Surrogate-model predictions for known or invented materials (not calculations):

With ML-r2SCAN, we obtain for PtAu2Zn2 (space group Cmmm, orthorhombic) a plasmonic quality −ε1/ε2 at 633 nm of 0.79. With ML-r2SCAN, we obtain for O2TiZn3 (space group P4/mmm) a plasmonic quality −ε1/ε2 at 633 nm of 0.15. With ML-r2SCAN, we obtain for ReBa3Co12 (space group P4/mmm, tetragonal) a plasmonic quality −ε1/ε2 at 633 nm of 0.11. Calculations on YPd14Sb (space group P4/mmm, tetragonal) with ML-r2SCAN yield a plasmonic quality −ε1/ε2 at 633 nm of 0.42. Calculations on BaHf3InAg15 (space group I4/m, tetragonal) with ML-r2SCAN yield a plasmonic quality −ε1/ε2 at 633 nm of 0.35. With ML-r2SCAN, we obtain for Ba3Pt4Al2 (space group C2/m, monoclinic) a plasmonic quality −ε1/ε2 at 633 nm of 0.14. With ML-r²SCAN+rVV10, we obtain for AlTl4Bi7 (space group P-3m1, trigonal) a plasmonic quality −ε1/ε2 at 633 nm of 0.76. Calculations on PdPt2Nb6 (space group C2/m, monoclinic) with ML-r2SCAN yield a plasmonic quality −ε1/ε2 at 633 nm of 0.24. Calculations on NbNi7 (space group Fmmm) with ML-r2SCAN yield a plasmonic quality −ε1/ε2 at 633 nm of 0.25. With ML-r2SCAN, we obtain for CePd3Ga8 (space group C2/c) a plasmonic quality −ε1/ε2 at 633 nm of 0.16. With ML-r2SCAN, we obtain for InAu4Sn (space group C2/m, monoclinic) a plasmonic quality −ε1/ε2 at 633 nm of 0.99. With ML-r2SCAN, we obtain for La8Ga2Co (space group C2/m, monoclinic) a plasmonic quality −ε1/ε2 at 633 nm of 0.21. With ML-r2SCAN, we obtain for MgPt2Zn (space group I4/mmm, tetragonal) a plasmonic quality −ε1/ε2 at 633 nm of 0.46. With ML-r2SCAN, we obtain for Ca2Pd4AgSb3 (space group P-4m2, tetragonal) a plasmonic quality −ε1/ε2 at 633 nm of 0.41. With ML-r2SCAN, we obtain for Au2PdGa (space group Fmmm, orthorhombic) a plasmonic quality −ε1/ε2 at 633 nm of 0.39. With ML-r2SCAN, we obtain for Ir6Mg5Pt (space group Immm) a plasmonic quality −ε1/ε2 at 633 nm of 0.54. Calculations on Ir6Al3Ge2B2 (space group P-62m, hexagonal) with ML-r2SCAN yield a plasmonic quality −ε1/ε2 at 633 nm of 0.01. With ML-r2SCAN, we obtain for CuIrZn (space group Cmmm, orthorhombic) a plasmonic quality −ε1/ε2 at 633 nm of 0.23. Calculations on Ba2Ni4BiSb3 (space group P-4m2, tetragonal) with ML-r²SCAN+rVV10 yield a plasmonic quality −ε1/ε2 at 633 nm of 0.16. Calculations on Sr4La10Zr3O4 (space group I4/mmm) with ML-r2SCAN yield a plasmonic quality −ε1/ε2 at 633 nm of 0.40. With ML-r2SCAN, we obtain for Ti4IrN2 (space group Cmcm) a plasmonic quality −ε1/ε2 at 633 nm of 0.07. With ML-r2SCAN, we obtain for Sc7Pd2Se2 (space group Imm2, orthorhombic) a plasmonic quality −ε1/ε2 at 633 nm of 0.13. With ML-r2SCAN, we obtain for NaTa2Ti2SnPb2 (space group P63/mmc) a plasmonic quality −ε1/ε2 at 633 nm of 0.00. Calculations on Ca2LaMg4Sc2 (space group P3m1, trigonal) with ML-r2SCAN yield a plasmonic quality −ε1/ε2 at 633 nm of 0.57.